Approximate values from a learned model for possibly hypothetical materials:

1. Sn2ZnSiO5 [P21/c, #14]: ML-r2SCAN meta-GGA conduction-band density-of-states effective mass 1.30 mₑ
2. BiCu2O6V [Pnma, #62]: ML-r2SCAN meta-GGA conduction-band density-of-states effective mass 9.6 mₑ